Surrogate-model predictions for real and hypothetical materials (not simulated directly):

rhombohedral TbTlO2 (#166) was studied in ML-r2SCANh, where its ε(0) equals 26.7.

Within an ML model of a dielectric-dependent hybrid+SOC, the β-Al0.25In0.5Ga1.25O3/β-Ga2O3 heterojunction grown on β-Ga2O3(−201) (remark: this method failed a lab check) is found to have a conduction band offset E_c(second layer) − E_c(first layer) of 0.04 eV.